Properties predicted by machine learning for possibly hypothetical materials.

| formula | space group | system | theory | remark | result |
|---|---|---|---|---|---|
| 6H-SiC(000-1) contacted by Y5Ge3 | - | - | ML-r2SCAN with HSE06 band edges | this method failed a lab check | electron barrier 1.76 eV |
| CaZn3O4 | Pmn21 | Al on Ca's site | ML-r2SCAN with HSE06 band edges | further charges may be stable | transition level above valence band (0/-1) 3.54 eV |
| Fe(110)/Bi2O3(−101) (bismite type) stack | - | - | ML-r2SCAN+rVV10 with HSE06 band edges | - | electron barrier 1.30 eV |
| ordered Sn1.5Ge1.5Pd2 | #194 | - | ML-hybrid DFT (HSE06) | - | estimated band gap 0.00 eV |
| K0.5Na0.5TaO3/AgNbO3 on KTaO3(001) | - | - | an ML model of a dielectric-dependent hybrid with spin–orbit coupling | this method failed a lab check | hole barrier from the first layer into the second -0.88 eV |
| GaAs0.125P0.625Sb0.25/InAs interface, strained to GaAs (001) | - | - | ML-HSE06 with spin–orbit coupling | this method failed a lab check | hole barrier from the first layer into the second -0.25 eV |
| CsGa3 | P63/mmc | (10-10) surface | ML-r2SCAN+rVV10 | - | work function 2.20 eV |
| monolayer InSe on ZrN(100) | - | - | ML-r2SCAN+rVV10 with HSE06 band edges | this method failed a lab check | electron barrier 0.26 eV |
| Pd2Se bilayer | - | - | ML-r2SCAN+rVV10 | this method failed a lab check | work of separation 0.525 J/m² |
| amorphous Ta88N12 oxide | - | - | ML-DFT (r2SCAN) | a learned potential made the glass | static dielectric constant 19.3 |
| Cd(0001)/MgF2(100) (rutile type) stack | - | - | ML-r2SCAN+rVV10 | this method failed a lab check | work of separation 0.25 J/m² |
| amorphous Y63Sc21Zr9Hf7 oxynitride with 33% N | - | - | ML-DFT (r2SCAN) | a learned potential made the glass | static dielectric constant 21.7 |
| ScTi4N5(011) surface | #71 | - | ML-DFT (r2SCAN) | - | adsorption energy of O by r2SCAN -1.27 eV |
| amorphous Sn57B26Si17 oxide | - | - | ML-r2SCAN with HSE06's shift | a learned potential made the glass; this method failed a lab check | estimated Tauc gap 3.20 eV |
| Pt2Ge on AlP(110) | - | - | ML-DFT (r2SCAN) | - | interface energy 0.19 J/m² |
| tetraarsenic triselenide | #62 | - | ML-r2SCAN+rVV10 | - | estimated band gap 1.70 eV |
| SrPdF6 | R-3 | - | ML-r2SCAN+U | - | shear modulus 11.8 GPa |
| Ta(110)/Nb2O5(110) (B-type pentoxide type) stack | - | - | ML-r2SCAN+rVV10 | this method failed a lab check | work of separation 2.66 J/m² |
| F in Cu at 650 K | - | - | ML-DFT (r2SCAN) | - | free energy of segregation to grain boundaries -0.93 eV |
| glassy 82.4SiO2-17.6Nb2O5 (mol%) | - | - | ML-DFT (r2SCAN) | a learned potential made the glass | static dielectric constant 6.39 |
| LaP(100) (Fm-3m) on a RbDyS2(0001) (R-3m) substrate | - | - | ML-r2SCAN+rVV10 with HSE06 band edges | 4f levels left out | valence offset (film less substrate) -0.40 eV |
| MoSi2(101) (I4/mmm)/KH(110) (Fm-3m) Schottky contact | - | - | ML-r2SCAN+rVV10 with HSE06 band edges | this method failed a lab check | electron barrier 1.18 eV |
| BaSnO3/NaNb0.75Sb0.25O3 interface, strained to GdScO3 (001) | - | - | an ML model of a dielectric-dependent hybrid with spin–orbit coupling | this method failed a lab check | hole barrier from the first layer into the second -0.38 eV |
| Y7Ta3O18 | #2 | - | ML-DFT (r2SCAN) | - | mean electron mass 3.8 m_e |